Estimates, from a fitted model

# ML-estimated atomic volume [Å³/atom]; ML-estimated room-temperature thermal conductivity [W/(m K)]; ML-estimated formation enthalpy [eV/at.]
Bi2Pt3O2 | 17.8, 10.8, -0.58
Mg4Tl2SbP7O24 | 13.2, 1.88, -2.5
Sr0.9Ca0.1C8O6F4 | 14.6, 2.31, -1.2
Er2H2C | 13.3, 4.81, -0.67
Pr2SO6 [I-4c2] | 13.4, 2.85, -3.0
CaAg5AsCO7 [P-1] | 14.0, 0.71, -1.1
LiPd3 | 14.1, 54, -0.27
CuPbTeO6 | 12.2, 5.7, -1.0
Ca3Ce3N5O15 | 13.4, 1.87, -2.0
Zn3Fe2As6H6O18 | 12.5, 1.52, -1.4
La3Cr3Mo2Cl8O13 | 18.3, 1.50, -2.3
K5NiGe2 | 35, 0.98, -0.18
K2Fe2B2Se7 | 25, 1.69, -0.63
H8Mo4S13N2 | 18.0, 2.23, -0.38
Ga2H16C6Se5N2 | 12.8, 1.51, -0.13
Ca3YbRu2O9 | 12.1, 3.13, -2.5